Machine-learning estimates, not calculations

* zircon-type HfSiO₄ (No. 141), Mn hopping between interstitial positions, charge state +3: surrogate r2SCAN migration barrier 0.65 eV